* Y2AlSiC [P21/m]: ML-r2SCAN room-temperature resistivity 55 μΩ·cm
* interface of LaAl$_x$Sc$_{1-x}$O$_3$ (x = 0.25) with potassium tantalate on a (001) SrTiO$_3$ substrate: an ML model of a dielectric-dependent hybrid + SOC (remark: this method failed a lab check) conduction-band offset (KTaO$_3$ minus LaAl$_{0.25}$Sc$_{0.75}$O$_3$) -2.8 eV
* Ca3LaPt2 [Pmc21]: ML-r2SCAN plasma frequency 2.2 eV
* Sr3Ti2O7 [I4/mmm], Ga on Ti's site: ML-r2SCAN with HSE06 band edges (remark: further charges may be stable) ε(-1/0) − E$_v$ 0.6 eV
* Ge$_4$S$_{59}$Se$_{37}$ glass: ML-r2SCAN+rVV10 (remark: a learned potential made the glass) formation energy per atom 0.1 eV/atom
* calcium molybdenum oxide Ca$_2$Mo$_3$O$_8$ [P$\bar{1}$, No. 2]: ML-r2SCAN+U, with HSE06's ε∞ static k value 13
* interface of Ba$_x$Sr$_{1-x}$ZrO$_3$ (x = 0.5) with Ba$_{0.5}$Sr$_{0.5}$Hf$_{0.25}$Ti$_{0.75}$O$_3$ on a (001) SrZrO$_3$ substrate: an ML model of a dielectric-dependent hybrid + SOC (remark: this method failed a lab check) conduction-band offset (Ba$_{0.5}$Sr$_{0.5}$Hf$_{0.25}$Ti$_{0.75}$O$_3$ minus Ba$_{0.5}$Sr$_{0.5}$ZrO$_3$) -1.5 eV
* FrCa$_4$Zn$_2$Bi$_2$P$_2$ [P1, No. 1]: ML-r2SCAN+rVV10 bulk elastic modulus 33 GPa